formula; theory; density [g/cm³]
lanthanum tantalum oxynitride glass (Ta/(La+Ta) = 0.29, N/(N+O) = 0.33); an ML model of a learned potential; 6.09